Surrogate-model predictions

We ran surrogate r2SCAN+rVV10 on trigonal Sc2C(0001) on tetragonal BaSrTi2O6(110) [perovskite (100)] (remark: this method failed a lab check: work of separation) and found that its W_sep is 2.8 J/m².